Learned estimates of DFT results for known or invented materials (not calculations).

Q: What does ML-r2SCAN+rVV10 give for the nickel monoaluminide (110)/single-layer MoSi2N4 contact?
A: The unrelaxed separation energy per unit area is 0.33 J m⁻².

Task: estimate the ML-HSE06 result for C7H8ClNO (space group P21/c).
Answer: high-frequency dielectric constant 2.88

Task: estimate the ML-r2SCAN result for V/C site exchange in V4CSe5 (space group C2/m, monoclinic) (charge: 0).
Answer: defect formation energy E_form of a closely spaced antisite pair 4.16 eV

Task: estimate the ML-BEEF-vdW, on RPBE's structures result for the (110) facet of Zn9Te4 (space group P21/c, monoclinic).
Answer: CH3 adsorption energy (BEEF-vdW) 0.91 eV

Q: What does ML-r2SCAN+rVV10 give for Co(0001) on WSi2(110) (molybdenum disilicide structure) (remark: this method failed a lab check)?
A: The interfacial cleavage energy is 4.39 J m⁻².

Task: estimate the ML-r2SCAN result for CsY(SeO3)2 (space group Pa-3, cubic).
Answer: estimated VBM–CBM gap 4.75 eV

Q: What does ML-r2SCAN+U give for Li2Na4Fe2O5 (space group C2/m, monoclinic)?
A: The hole eff. mass is 12.4 m0.

Task: estimate the ML-HSE06 result for Ca3Zn3N20 (space group Cc, monoclinic).
Answer: estimated VBM–CBM gap 3.85 eV

Q: What does an ML model of the study of a defect (r2SCAN, against HSE06's band edges) give for a H interstitial in RbMg4Bi3 (space group P4/mmm, tetragonal) (remark: further charges may be stable)?
A: The defect formation energy for a midgap Fermi level, minimized over the allowed atomic chemical potentials is 1.24 eV.

Task: estimate the ML-r2SCAN+U result for Ni3TeO6-type Mn2ScSbO6.
Answer: modulus of rigidity 74 GPa

Task: estimate the ML-r2SCAN result for alumina with a CaSb metal gate (remark: a learned potential made the glass).
Answer: unrelaxed interfacial separation energy per unit area 1.63 J m⁻²

Task: estimate the ML-r2SCAN+rVV10 result for KCdAuS2 (space group Cmme) (remark: without LO-TO splitting).
Answer: top zone-centre optical mode 337 1/cm

Q: What does ML-HSE06+D3 give for ZrGe7Si16S48 (space group C2, monoclinic)?
A: The formation energy per atom is -0.60 eV per atom.

Task: estimate the ML-r2SCAN with HSE06 band edges result for a vacant Cu site in CuZn2InSe4 (space group I-42m, tetragonal) (remark: further charges may be stable).
Answer: acceptor ionization energy (0/-1) 0.04 eV

Task: estimate the ML-r2SCAN result for CrMn5Se (space group P63/mcm, hexagonal).
Answer: Drude plasma energy ħΩ_p 2.66 eV

Q: What does ML-r2SCAN give for the (100) surface of ScZnNi (space group Cmcm)?
A: The surface energy per unit area is 1.69 J m⁻².